Surrogate-model predictions

Au migration by the vacancy mechanism in SiC (P63mc) (4H, on C's site, paired with a vacancy of C, charge +1) was studied in ML-DFT (r2SCAN), where its migration barrier equals 3.84 eV.
Within ML-predicted hybrid DFT (HSE06), the (F_{i} + Zn_{Be}) complex in α-beryllium oxide is found to have a binding energy for (Zn_{Be}–F_{i}) (q = -1) from Zn_{Be} (q = 0) + F_{i} (q = -1) (positive = bound) of 0.49 eV.
Mo_{i} migration in rutile titanium dioxide (net charge +6) was studied in estimated hybrid DFT (HSE06), where its migration barrier equals 1.36 eV.
Within ML-estimated DFT (r2SCAN), Pd_{i} migration in zircon-type hafnium silicate (singly positive) is found to have a migration barrier of 0.44 eV.
Within surrogate hybrid DFT (HSE06), the (H_{i} + C_{i}) complex in disilicon dinitride oxide (Cmc21, No. 36) is found to have a binding energy for (C_{i}–H_{i}) (q = -1) from C_{i} (q = 0) + H_{i} (q = -1) (positive = bound) of 2.85 eV.
Within ML-hybrid DFT (HSE06), the (Si_{i} + Fe_{i}) complex in diamond cubic silicon (Fd-3m, No. 227) (remark: shallow levels aren't counted) is found to have an ε(+2/+1) − E_v of 0.15 eV.
The (O_{i} + Bi_{C}) complex in cubic diamond (carbon) was studied in surrogate hybrid DFT (HSE06), where its binding energy for Fermi energy at mid-gap (positive = bound) equals 1.13 eV.
The (K_{i} + C_{O}) complex in baddeleyite-type hafnia was studied in estimated hybrid DFT (HSE06), where its binding energy for (C_{O}–K_{i}) (q = 0) from C_{O} (q = -1) + K_{i} (q = +1) (positive = bound) equals 0.61 eV.
Within ML-DFT (r2SCAN), Ta_{i} migration in ordered zinc-blende SiGe (triply positive) is found to have a migration barrier of 1.88 eV.
Within estimated hybrid DFT (HSE06), the (Zn_{Ga} + Lu_{Ga}) complex in CuAu-type InGaAs2 (ordered alloy structure) is found to have a binding energy for Fermi energy at the valence band edge (positive = bound) of 0.06 eV.
Sb on W's site next to interstitial Fe in 2H-WS2 (P63/mmc) was studied in estimated hybrid DFT (HSE06) (remark: shallow levels aren't counted), where its ε(+1/0) − E_v equals 0.83 eV.
Within ML-predicted hybrid DFT (HSE06), the (Vac_{In} + As_{Ga}) complex in IGZO (P2/m, No. 10) (ordered alloy structure) is found to have a binding energy for neutral pair from neutral constituents (positive = bound) of 4.22 eV.
Within surrogate hybrid DFT (HSE06), the (H_{i} + Hf_{Cd}) complex in sphalerite-type cadmium telluride is found to have a binding energy for (Hf_{Cd}–H_{i}) (q = +3) from Hf_{Cd} (q = +2) + H_{i} (q = +1) (positive = bound) of -0.49 eV.
Mo_{i} migration in zinc-blende ZnS (net charge 0) was studied in surrogate DFT (r2SCAN), where its migration barrier equals 1.07 eV.
The (Sb_{Al} + Mg_{Al}) complex in alpha-aluminum oxide was studied in ML-estimated hybrid DFT (HSE06), where its binding energy for Fermi energy at the conduction band edge (positive = bound) equals -0.58 eV.
The (W_{Al} + As_{N}) complex in wurtzite aluminum nitride (P63mc, No. 186) was studied in ML-predicted hybrid DFT (HSE06), where its binding energy for neutral pair from neutral constituents (positive = bound) equals 0.95 eV.